Machine-learning estimates, not calculations

We ran ML-estimated hybrid DFT (HSE06) on interstitial Co next to interstitial Cu in Si2N2O (Cmc21) (remark: shallow levels aren't counted) and found that its trap level E<sub>t</sub> − E<sub>v</sub> (-1/0) is 5.78 eV.

We ran ML-estimated hybrid DFT (HSE06) on an arsenic–platinum defect pair (AsGe–PtGe) in diamond-cubic germanium (remark: shallow levels aren't counted) and found that its trap level E<sub>t</sub> − E<sub>v</sub> (-1/0) is 0.46 eV.

We ran estimated hybrid DFT (HSE06) on an iron–manganese defect pair (Fe<sub>i</sub>–Mn<sub>i</sub>) in cubic carbon (Fd-3m, No. 227) (remark: shallow levels aren't counted) and found that its trap level E<sub>t</sub> − E<sub>v</sub> (+1/+2) is 2.14 eV.

When a titanium–tungsten defect pair (TiHf–WHf) in ferroelectric orthorhombic hafnium(IV) oxide is calculated with ML-predicted hybrid DFT (HSE06) (remark: shallow levels aren't counted), the trap level E<sub>t</sub> − E<sub>v</sub> (-2/-1) is 4.9 eV.

When a silver–tungsten defect pair (AgHf–WHf) in monoclinic hafnium zirconate (Pc, No. 7) (alloy in an ordered configuration) is calculated with estimated hybrid DFT (HSE06) (remark: shallow levels aren't counted), the trap level E<sub>t</sub> − E<sub>v</sub> (-4/-3) is 5.1 eV.

When Na on Ga's site next to Sn on Ga's site in wurtzite GaN (P63mc) is calculated with ML-estimated hybrid DFT (HSE06) (remark: shallow levels aren't counted), the trap level E<sub>t</sub> − E<sub>v</sub> (-1/0) is 0.76 eV.

We ran surrogate hybrid DFT (HSE06) on a chlorine–tellurium defect pair (ClC–TeC) in 3C-carborundum (F-43m, No. 216) (remark: shallow levels aren't counted) and found that its trap level E<sub>t</sub> − E<sub>v</sub> (+1/+2) is 2.04 eV.

When a calcium–tin defect pair (CaAl–SnAl) in alpha-aluminum(III) oxide is calculated with surrogate hybrid DFT (HSE06) (remark: shallow levels aren't counted), the trap level E<sub>t</sub> − E<sub>v</sub> (-2/0) is 6.21 eV.